Estimates, from a fitted model

Columns: ML-estimated elastic stiffness c_12 [gigapascals]; ML-estimated Debye temperature [K]
AgSe2Cl9: 8.6, 150
Ge3N5: 141, 780
In2NiO4: 139, 410
Ba2Zn4Si3: 28.0, 330
Mn7Co2ReTa4O22: 129, 420
Al0.72Pd0.08Co6.32W0.88: 167, 460
Ge6Ru4W3: 153, 340
Cr0.37Ni5.63: 150, 470